Machine-learning estimates, not calculations

* I4/mcm BaTe2 (112) with a P4_2/mnm RuIn3 (101) overlayer: surrogate r2SCAN+rVV10 work of separation 1.31 J/m²
* R-3m BaSiF6 (11-20) with a P6_3/mmc Zr (10-10) overlayer: surrogate r2SCAN+rVV10 (remark: this method failed a lab check: work of separation) work of separation 0.73 J/m²
* Pm-3m ScPt(110) on P4/mcc TaTe4(100): surrogate r2SCAN+rVV10 work of separation 1.22 J/m²
* P-3c1 Mg4Nb2O9 (0001) with an I4/mmm In (101) overlayer: surrogate r2SCAN+rVV10 (remark: this method failed a lab check: work of separation) work of separation 0.61 J/m²
* Fd-3m Ti2C(110) on Ima2 Sr2In2O5(100): surrogate r2SCAN+rVV10 (remark: this method failed a lab check: work of separation) work of separation 5.73 J/m²
* P6_222 CrSi2 (10-10) with a C2/m CuAl (11-2) overlayer: surrogate r2SCAN+rVV10 (remark: this method failed a lab check: work of separation) work of separation 3.39 J/m²
* P4_2/mnm TiO2 (100) with an Immm Rb2PtS2 (011) overlayer: surrogate r2SCAN+rVV10 work of separation 0.52 J/m²
* P6_3/mmc InGaO3 (0001) with a Pm-3m LaB6 (111) overlayer: surrogate r2SCAN+rVV10 (remark: this method failed a lab check: work of separation) work of separation 1.47 J/m²